Estimates for ideal, clean interfaces

{"compound": "tetragonal Sr4P2O(001) on top of trigonal MgBr2(0001)", "method": "surrogate r²SCAN+rVV10", "work of separation [J m⁻²]": 0.3}
{"compound": "fcc Au(111) on top of rhombohedral GaF3(10-14)", "method": "surrogate r²SCAN+rVV10", "remark": "this method failed a lab check: work of separation", "work of separation [J m⁻²]": 0.5}
{"compound": "Fm-3m HgF2(110) on Fd-3m Ge(110)", "method": "surrogate r²SCAN+rVV10", "work of separation [J m⁻²]": 2.4}
{"compound": "β-W(100) on top of orthorhombic SiS2(010)", "method": "surrogate r²SCAN+rVV10", "remark": "this method failed a lab check: work of separation", "work of separation [J m⁻²]": 1.4}